However they are worded, all statements below give machine-learned estimates of the named method's results, not calculations or measurements. Some random noise has been added.

Turning to the vacancy-centred Ga2V cluster in Ge after capturing interstitial Ti, the ML-HSE06 neutral-interstitial binding energy amounts to 2.79 eV.
Entry for a film of Sb(0001) on Si-ended FeSi-type CoSi(111) with F at 0.44 monolayer coverage at the interface (remark: not checked against measurements): ML-r2SCAN relaxed work of adhesion = 0.8 J/m2.
ML-HSE06 predicts the total binding energy (fully separated minus clustered, neutral charge states throughout) for a monovacancy with two S and two Sb substituted in its first shell in Si to be about 8.8 eV.
Note that the ML-HSE06 neutral complex binding energy for the 1NN complex of a single Na interstitial with Mn on a host lattice site in Si (Fd-3m) is 1.3 eV.
The pair binding strength (energy by which the neutral pair lies below its separate neutral constituents) that ML-HSE06 assigns to Be on the Ge sublattice immediately neighbouring N on a host lattice site in Ge (Fd-3m) is 1.4 eV.
For the relaxed work of adhesion for the W(110)/Fe2P-type Pd2Si(0001) junction incorporating O impurities at 1.1e15 cm⁻² (remark: not checked against measurements), the ML-r2SCAN value is 0.7 J/m².
Result for a defect pair in Si with an extra C atom between lattice sites next to one Mn atom in place of a host Si atom, ML-HSE06 level, pair binding strength (energy by which the neutral pair lies below its separate neutral constituents): 2.32 eV.
For the energy of segregation (dopant at the optimal interface site minus dopant in the semiconductor) for Sb on the Ge sublattice in the interfacial region of Mo3Ge/Ge(001) (remark: an idealized interface), the ML-r2SCAN value is -1.4 eV.
The ML-HSE06 value of the cumulative binding energy for a vacant site bordered by one Zn and three In in substitutional positions in germanium (remark: all defects neutral) is 4.43 eV.
Property: trap binding energy (last interstitial only, all species neutral, positive if trapped); system: an interstitial Zn atom added to a single Se3V defect in germanium; ML-HSE06 value: 2.58 eV.
Within the ML-HSE06 approximation, the incremental binding energy (separate cluster and interstitial minus the combined complex, all neutral) for an extra Fe atom between lattice sites trapped by a vacancy whose nearest neighbours include four N in silicon takes the value 0.3 eV.
Note on the Au-on-Sn substitution with a vacant O site as its nearest neighbour in SnO2 (P42/mnm): pairing energy (isolated neutral defects minus neutral pair, positive if bound) with ML-HSE06 is 2.9 eV.
